Estimates only: a machine-learned model predicted what each named method would give, and no value below is a calculation or measurement. Some random noise has been added.

The ML-HSE06 number for the binding energy (positive if they attract) (between neutral defects) of the Br–Mn complex (Br_Ge–Mn_Si) in zincblende Si0.5Ge0.5 (chemically ordered alloy) is 2.4 eV.
ML-HSE06 binding energy E<sub>b</sub> (positive means attraction) for neutral defects for a Co interstitial complexed with a B atom occupying a Ge lattice site (Co<sub>i</sub>–B<sub>Ge</sub>) in zinc-blende Si<sub>0.5</sub>Ge<sub>0.5</sub> (chemically ordered alloy): 1.6 eV.
Property: trap binding energy (last interstitial only, all species neutral, positive if trapped); system: one lithium atom in an interstitial position attached to the vacancy-dopant cluster Mg3V in Si; ML-HSE06 value: 1.1 eV.
We report the ML-HSE06 E_bind (positive if bound) for neutral defects for a pair made of Zn at the Si position and Y at the Si position (ZnSi–YSi) in zincblende Si0.5Ge0.5 (atomically ordered alloy) as 0.7 eV.
For the E_bind for neutral pair from neutral constituents (positive = bound) of a nearest-neighbor Co_Ge–Feᵢ pair in zinc-blende SiGe (F4̄3m, an ordered alloy), ML-HSE06 yields about 2.0 eV.
[ML-HSE06] The interstitial-to-cluster binding energy for the vacancy-dopant cluster SeV in Ge with an extra ruthenium atom between lattice sites attached (remark: all defects neutral) is 3.1 eV.
[ML-HSE06] The binding energy (neutral pair from neutral constituents, positive means attraction) for F substituting for Si complexed with Zn substituting for Ge in zinc blende Si₀.₅Ge₀.₅ (an ordered alloy) is 1.49 eV.
For reference, the ML-HSE06 binding energy (positive if they attract) (between neutral defects) for the Al<sub>i</sub>-Nb<sub>i</sub> complex in zinc blende SiGe (an ordered alloy) is 0.84 eV.
We consider the F–Ba complex (F_Ge–Ba_Si) in zinc-blende GeSi (F-43m, #216, ordered alloy), for which the ML-HSE06 binding energy (positive if they attract) (between neutral defects) is 3.6 eV.
The binding energy of the added interstitial for diamond-cubic Ge (Fd3̄m) containing an extra titanium atom between lattice sites attached to the vacancy-dopant cluster In3V (remark: all defects neutral), according to ML-HSE06, is 2.0 eV.
The ML-HSE06 incremental interstitial binding energy for the complex formed when an interstitial tantalum atom joins a dopant-vacancy complex of composition Ge4V in diamond cubic silicon (remark: all defects neutral) is 2.78 eV.
As for the C_i defect trapped by the In3V cluster in diamond cubic Si (Fd-3m), the incremental binding energy (separate cluster and interstitial minus the combined complex, all neutral) with ML-HSE06 comes out at 3.29 eV.
ML-HSE06 predicts the E_bind (isolated defects minus complex) for neutral pair from neutral constituents for the (H_Ge + O_Ge) complex in α-Ge to be 1.70 eV.
